Neural-network predictions for real and hypothetical materials (not calculations):

compound & method & remark & barrier height Φ_Bn [eV] \\
\hline
Cd (0001)/single-layer PbI2 contact & ML-r2SCAN+rVV10 with HSE06 band edges & this method failed a lab check & -0.3 \\
Os (0001)/single-layer BiOBr contact & ML-r2SCAN+rVV10 with HSE06 band edges & this method failed a lab check & -0.4 \\
HfTe2/single-layer GeS contact & ML-r2SCAN+rVV10 with HSE06 band edges & this method failed a lab check & 1.7 \\
RhTe2/single-layer WSSe (S side down) contact & ML-r2SCAN+rVV10 with HSE06 band edges & this method failed a lab check & 0.9 \\